Approximate values: calculated results with some random noise added.

For a substitutional Sb impurity complexed with a substitutional Si impurity (Sb_Ge–Si_Ge) in diamond-cubic Ge, the lowest energy found at a separation of 5.68 Å relative to the nearest-neighbor pair (charge state +1) expected from approximate DFT (r2SCAN) is about 0.10 eV.
Method: approximate DFT (r2SCAN); property: lowest energy found at a separation of 3.79 Å relative to the nearest-neighbor pair (charge state +3); structure: Cl on O's site next to Sn on Zn's site in wurtzite ZnO (P63mc); value: -0.63 eV.
Checked the approximate DFT (r2SCAN) lowest energy found at a separation of 5.45 Å relative to the nearest-neighbor pair (charge state -2) for a Mg substitutional on Ga complexed with a Mg substitutional on Ga (Mg_Ga–Mg_Ga) in zinc blende GaP and got -0.05 eV.
We consider a F substitutional on O complexed with a Zn substitutional on Ga (F_O–Zn_Ga) in beta-Ga2O3 (C2/m, monoclinic), for which the approximate DFT (r2SCAN) lowest energy found at a separation of 3.3 Å relative to the nearest-neighbor pair (charge state 0) is 0.22 eV.
We consider a La substitutional on Hf complexed with a Sr substitutional on Hf (La_Hf–Sr_Hf) in monoclinic HfO2 (P21/c, monoclinic), for which the approximate DFT (r2SCAN) lowest energy found at a separation of 4.54 Å relative to the nearest-neighbor pair (charge state -3) is -0.09 eV.
The lowest energy found at a separation of 4.01 Å relative to the nearest-neighbor pair (charge state 0) for a substitutional Bi impurity complexed with a substitutional Ga impurity (Bi_Ge–Ga_Ge) in diamond-cubic Ge, according to approximate DFT (r2SCAN), is about 0.3 eV.
The approximate DFT (r2SCAN) lowest energy found at a separation of 4.03 Å relative to the nearest-neighbor pair (charge state -2) for F on O's site next to a vacancy of In in bixbyite In2O3 (Ia-3) is about 0.97 eV.
Applied to a Mg substitutional on Si complexed with a Ti substitutional on Si (Mg_Si–Ti_Si) in β-Si3N4 (P63/m, hexagonal), approximate DFT (r2SCAN) gives the lowest energy found at a separation of 3.89 Å relative to the nearest-neighbor pair (charge state -2) as about -0.18 eV.
In this work, the lowest energy found at a separation of 4.56 Å relative to the nearest-neighbor pair (charge state +1) for a Hf substitutional on Zr complexed with a Ta substitutional on Zr (Hf_Zr–Ta_Zr) in monoclinic ZrO2 (P21/c, monoclinic) at the approximate DFT (r2SCAN) level is about 0.1 eV.
As for Mg on Zr's site next to a vacancy of O in monoclinic ZrO2 (P21/c), the lowest energy found at a separation of 3.96 Å relative to the nearest-neighbor pair (charge state 0) with approximate DFT (r2SCAN) comes out at 0.78 eV.
The lowest energy found at a separation of 3.92 Å relative to the nearest-neighbor pair (charge state +1) that approximate DFT (r2SCAN) assigns to F on O's site next to Zr on Hf's site in monoclinic HfO2 (P21/c) is 0.06 eV.
The approximate DFT (r2SCAN) functional places the lowest energy found at a separation of 4.81 Å relative to the nearest-neighbor pair (charge state -1) for a F substitutional on O complexed with a Mg substitutional on Zr (F_O–Mg_Zr) in monoclinic ZrO2 at 0.5 eV.
[approximate DFT (r2SCAN)] The lowest energy found at a separation of 4.18 Å relative to the nearest-neighbor pair (charge state -2) for a N substitutional on O complexed with an Y substitutional on Zr (N_O–Y_Zr) in hafnium zirconium oxide HfZrO4 (Pc, monoclinic, modeled as an ordered alloy) is 0.0 eV.
For a system consisting of O on S's site next to Re on Mo's site in 2H-MoS2 (P63/mmc), the approximate DFT (r2SCAN) lowest energy found at a separation of 4.61 Å relative to the nearest-neighbor pair (charge state +1) is about -0.4 eV.
Using approximate DFT (r2SCAN), we find that the lowest energy found at a separation of 3.61 Å relative to the nearest-neighbor pair (charge state +1) for Y on Zr's site next to a vacancy of O in monoclinic ZrO2 (P21/c) is about 0.22 eV.
The value we adopt for the approximate DFT (r2SCAN) lowest energy found at a separation of 3.23 Å relative to the nearest-neighbor pair (charge state +1) of an Al substitutional on Zn complexed with a S substitutional on O (Al_Zn–S_O) in wurtzite ZnO (P63mc, hexagonal) is about -0.73 eV.
